Machine-learning estimates, not calculations

estimated r²SCAN+rVV10 run on RbSmO2(10-11)/Ge(111) finished: work per unit area to separate the interface into two free surfaces = 0.83 J/m²
estimated r²SCAN+rVV10 run on P21/m Ta2Se3(10-1) on R-3m CdCl2(0001) (remark: this method failed a lab check: work of separation) finished: work per unit area to separate the interface into two free surfaces = 0.25 J/m²
estimated r²SCAN+rVV10 run on C2/m Pt3Si(11-1) on Fm-3m Co2FeAl(100) finished: work per unit area to separate the interface into two free surfaces = 3.9 J/m²
estimated r²SCAN+rVV10 run on P63/mmc MnSb(10-11) on Fm-3m ThO2(110) (remark: this method failed a lab check: work of separation) finished: work per unit area to separate the interface into two free surfaces = 1 J/m²
estimated r²SCAN+rVV10 run on TaO2(100)/CaSnF6(01-12) (remark: this method failed a lab check: work of separation) finished: work per unit area to separate the interface into two free surfaces = 1.25 J/m²
estimated r²SCAN+rVV10 run on Co2FeAl(111)/NiSb(0001) finished: work per unit area to separate the interface into two free surfaces = 4.94 J/m²
estimated r²SCAN+rVV10 run on MgCu2(100)/HfIr3(100) finished: work per unit area to separate the interface into two free surfaces = 3.84 J/m²
estimated r²SCAN+rVV10 run on K2Pt(110)/HfSe3(001) finished: work per unit area to separate the interface into two free surfaces = 0.83 J/m²
estimated r²SCAN+rVV10 run on R-3m Ti8C5(01-12) on Pm-3m TmMg(100) finished: work per unit area to separate the interface into two free surfaces = 2.36 J/m²
estimated r²SCAN+rVV10 run on C2/m Ti8Se3(001) on F-43m SiGe(110) (remark: this method failed a lab check: work of separation) finished: work per unit area to separate the interface into two free surfaces = 2.6 J/m²
estimated r²SCAN+rVV10 run on CuAl2(110)/NbSi2(0001) finished: work per unit area to separate the interface into two free surfaces = 3.24 J/m²
estimated r²SCAN+rVV10 run on LiTl(100)/Pb3O4(100) (remark: this method failed a lab check: work of separation) finished: work per unit area to separate the interface into two free surfaces = 2.4 J/m²